Neural-network predictions for materials that may not exist:

ML-r2SCAN+rVV10 with HSE06 band edges predicts that Bi2Te3(0001) covered by Nd(0001) (remark: this method failed a lab check; 4f levels left out) has an electron injection barrier of -0.60 eV.
ML-r2SCAN+rVV10 with HSE06 band edges gives LaP(100) covered by TiB(101) (remark: this method failed a lab check) an electron injection barrier of -0.47 eV.
ML-r2SCAN+rVV10 with HSE06 band edges gives P41212 Ti5Si4(100) on Pnma BiF3(010), fit 2 (remark: this method failed a lab check) an electron injection barrier of 1.49 eV.
ML-r2SCAN+rVV10 with HSE06 band edges predicts that InN(10-10) covered by RuO2(101) (remark: this method failed a lab check) has an electron injection barrier of -0.45 eV.
ML-r2SCAN+rVV10 with HSE06 band edges predicts that ZnPdF6(01-12) covered by ZrSi2(010) (remark: this method failed a lab check) has an electron injection barrier of 0.71 eV.
ML-r2SCAN+rVV10 with HSE06 band edges predicts that Cmcm ZrSi2(010) on Pnma SrV2O6(100) (remark: this method failed a lab check) has an electron injection barrier of 0.52 eV.
ML-r2SCAN+rVV10 with HSE06 band edges predicts that InP(110) covered by TaO2(100) (remark: this method failed a lab check) has an electron injection barrier of 0.21 eV.
ML-r2SCAN+rVV10 with HSE06 band edges gives Zn3P2(100) covered by Ni3Sn4(100), coincidence cell 2 (remark: this method failed a lab check) an electron injection barrier of 0.92 eV.